Surrogate-model predictions

Within estimated r2SCAN+rVV10, ZnSb (100)/Si$_{2}$N$_{2}$O (110) is found to have an ideal work of separation (W$_{sep}$) of 0.9 J m-2.
Within estimated r2SCAN+rVV10, ThRh$_{3}$ (110)/Y$_{2}$Ti$_{2}$O$_{7}$ (110) (remark: this method failed a lab check: work of separation) is found to have an ideal work of separation (W$_{sep}$) of 1.54 J m-2.
Within estimated r2SCAN+rVV10, Y$_{3}$Ge$_{4}$ (001)/Sr (10$\bar{1}$0) is found to have an ideal work of separation (W$_{sep}$) of 1.49 J m-2.
Within estimated r2SCAN+rVV10, P21/c MoO2(100) on Fm-3m CoSi2(111) is found to have an ideal work of separation (W$_{sep}$) of 1.7 J m-2.
VRh$_{3}$ (110)/Sr$_{2}$TiO$_{4}$ (001) was studied in estimated r2SCAN+rVV10 (remark: this method failed a lab check: work of separation), where its ideal work of separation (W$_{sep}$) equals 1.72 J m-2.
ScAlN$_{2}$ (110) [wurtzite (10-10)]/InBO$_{3}$ (10$\bar{1}$1) was studied in estimated r2SCAN+rVV10, where its ideal work of separation (W$_{sep}$) equals 2.05 J m-2.
Ta$_{4}$N$_{5}$ (001)/hexagonal CdS (11$\bar{2}$0) was studied in estimated r2SCAN+rVV10 (remark: this method failed a lab check: work of separation), where its ideal work of separation (W$_{sep}$) equals 1.21 J m-2.
Ir (111)/BeF$_{2}$ (10$\bar{1}$1) was studied in estimated r2SCAN+rVV10 (remark: this method failed a lab check: work of separation), where its ideal work of separation (W$_{sep}$) equals 0.66 J m-2.
P4/nmm SnO(001) on P-3m1 Ag2BaS2(0001) was studied in estimated r2SCAN+rVV10, where its ideal work of separation (W$_{sep}$) equals 0.73 J m-2.
NiAs (10$\bar{1}$0)/hexagonal MoTe$_{2}$ (0001) was studied in estimated r2SCAN+rVV10 (remark: this method failed a lab check: work of separation), where its ideal work of separation (W$_{sep}$) equals 0.38 J m-2.
Within estimated r2SCAN+rVV10, V$_{3}$Sb (110)/Pd (100) is found to have an ideal work of separation (W$_{sep}$) of 5.4 J m-2.
TiAl(101) on ZrN(110) (rock salt structure) was studied in estimated r2SCAN+rVV10 (remark: this method has passed no lab check, and failed one on pairs that react), where its separation work equals 3.27 J m-2.